1. Y5Pt2As (#140): ML-r2SCAN ΔEf -1.11 eV atom⁻¹
2. Ca3Sc2Ge3 (#193), (10-10)-oriented surface: ML-r2SCAN work function φ 2.86 eV
3. NiHfGe3O9 (#148), (0001)-oriented surface: ML-r2SCAN ionization energy 6.15 eV
4. NiNbO3F (#115): ML-r2SCAN (remark: without LO-TO splitting) highest optical phonon frequency at Γ 867 cm^-1